According to ML-r²SCAN, against HSE06's band edges, a Hᵢ center in B₄GeO₇ (Pmn2₁) has a defect's deepest level, from the nearer band edge of 2.22 eV.

At the ML-r²SCAN, against HSE06's band edges level, an In_Cd center in CdZn₃S₄ (P4̄3m) shows a defect's deepest level, from the nearer band edge of 0.343 eV.

At the ML-r²SCAN+rVV10, against HSE06's band edges level, interstitial H in GaTe (R3m) shows a defect's deepest level, from the nearer band edge of 0.366 eV.

At the ML-r²SCAN, against HSE06's band edges level, a Pt_Cu center in SnCdCu₂Se₂S₂ (C2) shows a defect's deepest level, from the nearer band edge of 0.289 eV.

At the ML-r²SCAN, against HSE06's band edges level, a Pb_Bi center in SrBi₂S₄ (Fd3̄m) shows a defect's deepest level, from the nearer band edge of 0.63 eV.

According to ML-r²SCAN+rVV10, against HSE06's band edges, As on S's site in Ag2HgGeTe2S2 (C2) has a defect's deepest level, from the nearer band edge of 0.301 eV.

At the ML-r²SCAN, against HSE06's band edges level, a B_Si center in GeSiO₄ (P3₁21) shows a defect's deepest level, from the nearer band edge of 2.83 eV.

At the ML-r²SCAN, against HSE06's band edges level, a Bi_Se center in Ga₂Li₂Se₃S (C2) shows a defect's deepest level, from the nearer band edge of 1.34 eV.

At the ML-r²SCAN, against HSE06's band edges level, a Fe_Ti center in tetragonal zinc orthotitanate shows a defect's deepest level, from the nearer band edge of 1.63 eV.

At the ML-r²SCAN, against HSE06's band edges level, an Alᵢ center in Sn₃SiO₈ (Immm) shows a defect's deepest level, from the nearer band edge of 0.52 eV.

At the ML-r²SCAN+rVV10, against HSE06's band edges level, a Hᵢ center in BiAl₄Sb₃ (I4̄2m) shows a defect's deepest level, from the nearer band edge of 0.467 eV.

According to ML-r²SCAN, against HSE06's band edges, interstitial F in Mg2AsN3 (Cmc21) has a defect's deepest level, from the nearer band edge of 1.38 eV.